Machine-learning estimates for real and hypothetical materials (not calculations)

formula; symmetry; method; result
Zr4MnGa4Cu4Pt; R3m; ML-r²SCAN; unscreened plasma energy of the conduction electrons 1.96 eV
Mn3 Pt1 W2; C2/m, #12; ML-r²SCAN; Weiss temperature -1045 K